Compound	Space group	Functional	Estimated VBM–CBM gap [eV]
Sc3Ti7Ir7Cu3Ga3As4	R3	ML-DFT-HSE06	1.2